Output of a DFT surrogate for known or invented materials (not calculations).

At the ML-r²SCAN+rVV10 level, RhSn3Co3Al4Y9 in No. 26 shows a shear modulus μ of 41.3 GPa.